Estimated by a model fitted to DFT

| Formula | System | Method | Binding energy E_b for Te_{O}^0 + V_{Zr}^4- -> (Te_{O}–V_{Zr})^4- (positive means attraction) [eV] |
|---|---|---|---|
| baddeleyite (zirconium dioxide) | (Te_{O} + V_{Zr}) complex | surrogate HSE | 2.19 |